# Neural-network predictions for known or invented materials

compound & functional & remark & conduction band offset of the second layer with respect to the first layer [eV] \\
\hline
Ge/ZnTe heterojunction (substrate: GaSb(001)) & ML-HSE06 + SOC & this method failed a lab check & 1.32 \\